Output of a DFT surrogate for real and hypothetical materials:

ML-r2SCAN run on Ga2FeIn8 (P4/mmm) finished: plasma frequency = 4.66 eV
ML-r2SCAN run on Sm3Fe2Ge7 (Cmmm) finished: plasma frequency = 2.69 eV
ML-r2SCAN run on CaCu2ScSi (Imm2) finished: plasma frequency = 3.60 eV
ML-r2SCAN run on Ca6Ni2Au (Immm) finished: plasma frequency = 2.35 eV